Neural-network predictions for materials that may not exist.

compound; symmetry; theory; stiffness matrix element C11 [GPa]
molybdenum tin arsenide MoSn3As6; #2; ML-r2SCAN+rVV10; 99
K2Ge4As2Se3S15; P-4; ML-r2SCAN+rVV10; 31
sodium ruthenium oxide Na3RuO5; #152; ML-r²SCAN; 77
beryllium zinc mercury selenide Be2Zn3Hg2Se7; #62; ML-r2SCAN+rVV10 and HSE06; 94
yttrium zinc antimonide YZn5Sb; #123; ML-r²SCAN; 109
Ca3Sb4As2; P21/c; ML-r²SCAN; 70
Mn5Ga6Si3Ru4; #12; ML-r²SCAN; 251
La7Co4NiAg intermetallic; #2; ML-r²SCAN; 59
In5NiPd4 intermetallic; #123; ML-r²SCAN; 153
ScGeOC; Pmc21; ML-r²SCAN; 242
Ca5As3H; #4; ML-r²SCAN; 92
CuNiPt2O6; Cmmm; ML-r2SCAN+U; 367
YRh2In2; P4/mbm; ML-r²SCAN; 179
MnCuAuGa; F-43m; ML-r²SCAN; 124
Sc4ZnCu2Ga; R-3m; ML-r²SCAN; 163
iron gallium fluoride Fe3GaF4; #47; ML-r²SCAN; 120
La2Cu17Sn4Pd4; R-3m; ML-r²SCAN; 189
Hf3SiC; #127; ML-r²SCAN; 301
actinium zirconium selenide Ac2ZrSe5; #62; ML-r²SCAN; 101
LaCdNi2Pd3; Cm; ML-r²SCAN; 178
strontium cadmium tungsten oxide Sr2CdWO6; #58; ML-r²SCAN; 190
ZnCaO(MoO4); #9; ML-r2SCAN+U and HSE06; 111
calcium tin selenide CaSnSe2; #129; ML-r2SCAN+rVV10; 93
Na7Y19Ti7B2C7; #99; ML-r²SCAN; 106
Lu3Cu3Bi4 intermetallic; #220; ML-r²SCAN; 142
cesium rubidium barium fluoride CsRbBaF4; #11; ML-r²SCAN; 45
DyCo2SiC; Cmcm; ML-r²SCAN; 300
vanadium lead oxide V9Pb2O20; #85; ML-r2SCAN+U; 147
K2Cr3Br2F6; #14; ML-r2SCAN+U; 58
Y3Au4Si6; P-3m1; ML-r²SCAN; 179
HfCuAuIn intermetallic; #47; ML-r²SCAN; 173
BaHf6Si2C5; #60; ML-r²SCAN; 307